Surrogate-model predictions

When a nearest-neighbor pair of a cobalt atom at an interstitial site and substitutional silicon on the hafnium sublattice in o-HfO2 (Pca21) is calculated with ML-predicted HSE06, the association energy for Si_Hf(-1) + Co_i(0) → Si_Hf–Co_i(-1) is 1.37 eV.
We ran estimated HSE06 on the nearest-neighbour pair of one F atom in place of a host C atom and the Fe interstitial in 4H-SiC (P63mc) and found that its binding energy of the +3 complex is 0.22 eV.
We ran surrogate HSE06 on a Co atom at an interstitial site beside a V_Si vacancy in diamond cubic Si (Fd-3m) and found that its fixed-charge binding energy (q = -1) is 2.04 eV.
When a Zr atom occupying a Si site beside Mg at a Si site in β-Si3N4 is calculated with ML-HSE06, the binding energy (positive if they attract) (Mg_Si(0) + Zr_Si(0) + h⁺ → Mg_Si–Zr_Si(+1)) is 0.71 eV.